# Values estimated by a neural network for possibly hypothetical materials (not simulated directly)

Compound	Space group	Theory	Absorption of a small sphere in water (700 to 1350 nm) [μm²/μm³]
CrInSn₃Te₁₄	R3̄m	ML-r²SCAN+rVV10	4.0
Zr3Ga2Al4	C2/m	ML-r²SCAN	4.6
BiNb₂S₆	C2/m	ML-r²SCAN+rVV10	4.6
In3Ag12Ir4AuS32	P63/mmc	ML-r²SCAN	7.9
Cr₂BC	Cmcm	ML-r²SCAN	3.6
Ba₂Au₄Si₃Bi	P4̄m2	ML-r²SCAN	7.6
Sc₂Ag₃Sn₄Sb	P4̄m2	ML-r²SCAN	3.5
Y₄CNS₂	P2/m	ML-r²SCAN	19
ErAg₂Sb	Fmm2	ML-r²SCAN	4.2
Ta₂TcRh₉	P4/mmm	ML-r²SCAN	2.8
Ti3Ir2Au3	P-62m	ML-r²SCAN	4.3
Ca2Zn5Cu4Pd3Pt6	Cmmm	ML-r²SCAN	5.0